* BaZr0.5Sn0.5O3/La0.5Bi0.5YO3 on K0.5Na0.5Nb0.5Sb0.5O3(001): an ML model of a dielectric-dependent hybrid + spin-orbit coupling (remark: this method failed a lab check) conduction-band offset (La₀.₅Bi₀.₅YO₃ minus BaZr₀.₅Sn₀.₅O₃) -1.17 eV
* NiAcO(AsO₄) (space group P4₁22, tetragonal): ML-r²SCAN conduction-band effective mass 0.46 m0
* Zr₃Si₂/AlSb(001): ML-r2SCAN with HSE06 band edges (remark: this method failed a lab check) n-type Schottky barrier 0.96 eV
* IrPtSn₄ (space group P4/mmm, tetragonal): ML-r2SCAN+rVV10 modulus of rigidity 37.6 GPa
* monoclinic In₆S₇(100) with a cubic Au(100) overlayer: ML-r2SCAN+rVV10 with HSE06 band edges (remark: this method failed a lab check) n-type Schottky barrier 0.35 eV
* AuSnSe₄ (space group C2/m, monoclinic): ML-r2SCAN+rVV10 modulus of rigidity 18.8 GPa
* C₈H₇SmO₉ (space group P1̄, triclinic): ML-r2SCAN+rVV10 modulus of rigidity 18.1 GPa
* Ca₄IrO₆ (space group R3̄c, rhombohedral), (011̄2) slab: ML-r²SCAN work function Φ 2.59 eV
* Co₂NP (space group Pmn2₁, orthorhombic): ML-r²SCAN formation energy from the elements -0.20 eV/atom
* Zn₃BeSe₄ (space group I4̄2m, tetragonal), point defect Al_Zn, in the growth that favours it most: ML-r2SCAN with HSE06 band edges (remark: further charges may be stable) formation energy with the Fermi level at midgap -0.02 eV
* Ag₁₆Se₇ (space group P422, tetragonal): ML-r2SCAN, quasi-harmonic to first order r²SCAN orientation-averaged coefficient of linear thermal expansion at 300 K 20.3 10⁻⁶/K
* Cs₂BaTe₂ (space group Ibam, orthorhombic): ML-r²SCAN static dielectric constant ε0 7.7
* Hf₃GeO₈ (space group Pnnn, orthorhombic): ML-r²SCAN (remark: without LO-TO splitting) highest Γ-point phonon frequency 808 1/cm
* CdZr₄(VO₄)₆ (space group R3̄, rhombohedral): ML-r²SCAN static dielectric constant ε0 14.4
* LaScO₃/Sr₀.₅Pb₀.₅HfO₃ heterojunction (substrate: PbHf₀.₅Ge₀.₅O₃(001)): an ML model of a dielectric-dependent hybrid + spin-orbit coupling (remark: this method failed a lab check) conduction-band offset (Sr₀.₅Pb₀.₅HfO₃ minus LaScO₃) -1.28 eV
* Sc3TlMo2O12 (space group R-3m): ML-r²SCAN conduction-band effective mass 1.55 m0
* La₂LuAlN (space group Pnna, orthorhombic): ML-r²SCAN plasma energy 2.71 eV
* cubic BaSnO₃(110) with a tetragonal Zr₃GeO₈(101) overlayer: ML-r2SCAN+rVV10 with HSE06 band edges valence-band offset (Zr₃GeO₈ minus BaSnO₃) -0.04 eV
* Mn₂FeCu₆AsO₁₄ (space group P4₂/mnm, tetragonal), (101) slab: ML-r²SCAN surface formation energy 1.06 J m⁻²
* CuZn(110)/HfSiO₄(101) interface: ML-r2SCAN+rVV10 with HSE06 band edges n-type Schottky barrier 3.51 eV
* CsNa₂BS₃ (space group Pmmn, orthorhombic): ML-r2SCAN+rVV10 conduction-band effective mass 1.59 m0
* RaNa₂HfGa₄Cu₂S₁₁ (space group P1, triclinic), point defect V_Cu (q = 0), Cu-rich: ML-r2SCAN+rVV10 defect formation energy 0.90 eV
* HgGa₄Sb₄Te (space group R3m, rhombohedral), point defect Li_Hg: ML-DD-RSH-CAM (remark: further charges may be stable) (0/-1) defect level above the top of the valence band 0.00 eV
* Yb2Pd3Ga9 (space group C2/c): ML-r²SCAN plasma energy 2.92 eV
* In0.1875Al0.0625Ga0.75As/Al0.25Ga0.75As0.625Sb0.375 on InAs(110): ML-HSE06 + spin-orbit coupling (remark: this method failed a lab check) valence-band offset (In₀.₁₈₇₅Al₀.₀₆₂₅Ga₀.₇₅As minus Al₀.₂₅Ga₀.₇₅As₀.₆₂₅Sb₀.₃₇₅) -0.12 eV
* Hf₃Tl gate electrode on a-HfO₂: ML-r²SCAN (remark: a learned potential made the glass) unrelaxed work of separation 2.82 J m⁻²
* Li₃AlS₂ (space group P3m1, trigonal): ML-r²SCAN incompressibility 43.7 GPa
* trigonal Pr₂O₃(0001) with a monoclinic V₂O₅(001) overlayer: ML-r2SCAN+rVV10 with HSE06 band edges (remark: 4f levels left out) valence-band offset (V₂O₅ minus Pr₂O₃) -1.96 eV
* Sc6Fe2Si (space group Immm), (001) surface: ML-r²SCAN work function Φ 3.15 eV
* ZrTa₂O₆ (space group P6/mmm, hexagonal): ML-r²SCAN modulus of rigidity 115 GPa
* Mg₂AlB₄O (space group R3̄m, rhombohedral), (101̄1) slab: ML-RPBE adsorption energy of OH calculated with the RPBE functional -1.66 eV
* amorphous Ta/Hf-doped ZrO₂ (16 cation % Ta and 8 cation % Hf): ML-r²SCAN (remark: a learned potential made the glass) static relative permittivity εr 23.1